# Neural-network predictions for real and hypothetical materials

[ML-r²SCAN] SrMnZn5 (No. 123): longitudinal wave speed c_L = 3.92 km s⁻¹